Estimated by a model fitted to DFT

| Formula | Symmetry | System | Method | Result |
|---|---|---|---|---|
| cubic gallium(III) antimonide | - | O–Cl complex (OSb–ClSb) | estimated HSE06 | Eb (Fermi level at the valence band maximum, isolated defects minus complex) 0.22 eV |
| wurtzite gallium mononitride | P63mc | Ni–Mn complex (Ni(i)–Mn(Ga)) | surrogate HSE06 | Eb (Mn(Ga)^0 + Ni(i)^+1 ⇌ (Mn(Ga)–Ni(i))^+1, isolated defects minus complex) 0.91 eV |
| cubic indium monophosphide | F-43m | Ni–S complex (Ni(i)–S(P)) | ML-HSE06 | Eb (Fermi level in the middle of the gap, isolated defects minus complex) 0.04 eV |
| alpha-aluminum(III) oxide | R-3c | Ti–Li complex (TiAl–LiAl) | surrogate HSE06 | Eb (Fermi level at the conduction band minimum, isolated defects minus complex) -0.91 eV |
| B4 zinc monoxide | - | Y–Cu complex (YZn–CuZn) | estimated HSE06 | Eb (Cu(Zn)^0 + Y(Zn)^+1 + e⁻ ⇌ (Cu(Zn)–Y(Zn))^0, isolated defects minus complex) 0.41 eV |
| bixbyite diindium trioxide | Ia-3 | S–Mo complex (SO–MoIn) | ML-predicted HSE06 | Eb (Mo(In)^+2 + S(O)^0 ⇌ (Mo(In)–S(O))^+2, isolated defects minus complex) 0.07 eV |
| zinc-blende gallium monoarsenide | - | Sr–Be complex (SrGa–BeGa) | ML-estimated HSE06 | Eb (Be(Ga)^-1 + Sr(Ga)^-1 ⇌ (Be(Ga)–Sr(Ga))^-2, isolated defects minus complex) -0.05 eV |
| 4H-SiC | P63mc | interstitial Mn next to interstitial O | estimated HSE06 | Eb (Mn(i)^+2 + O(i)^0 ⇌ (Mn(i)–O(i))^+2, isolated defects minus complex) 1.41 eV |
| β-Ga2O3 | C2/m | Ta on Ga's site next to Zn on Ga's site | ML-estimated HSE06 | Eb (Ta(Ga)^+2 + Zn(Ga)^-1 ⇌ (Ta(Ga)–Zn(Ga))^+1, isolated defects minus complex) 1.03 eV |
| MgO | Fm-3m | Ag on Mg's site next to Cl on O's site | ML-estimated HSE06 | Eb (neutral pair from neutral constituents, isolated defects minus complex) 5.17 eV |
| alpha-quartz SiO2 | P3221 | Sb on Si's site next to interstitial Na | surrogate HSE06 | Eb (Sb(Si)^-1 + Na(i)^+1 ⇌ (Sb(Si)–Na(i))^0, isolated defects minus complex) 1.66 eV |
| zinc-blende SiGe | - | O–Al complex (OGe–AlGe), an ordered alloy | ML-HSE06 | Eb (Al(Ge)^-1 + O(Ge)^+1 ⇌ (Al(Ge)–O(Ge))^0, isolated defects minus complex) 0.7 eV |
| h-boron nitride | - | vacancy–Zr complex (VB–ZrB) | surrogate HSE06 | Eb (Zr(B)^0 + V(B)^-2 ⇌ (Zr(B)–V(B))^-2, isolated defects minus complex) 4.15 eV |
| α-quartz germanium(IV) oxide | P3121 | Al–Ag complex (AlGe–AgGe) | ML-HSE06 | Eb (Ag(Ge)^0 + Al(Ge)^-1 ⇌ (Ag(Ge)–Al(Ge))^-1, isolated defects minus complex) 0.9 eV |
| HfZrO4 | Pc | Mg on Zr's site next to interstitial H, an ordered alloy | ML-HSE06 | Eb (Fermi level at the host's own trapped hole's level, isolated defects minus complex) 0.35 eV |
| rhombohedral perovskite lanthanum aluminium oxide | - | Cr–Hf complex (Cr(i)–Hf(Al)) | ML-estimated HSE06 | Eb (neutral pair from neutral constituents, isolated defects minus complex) 0.85 eV |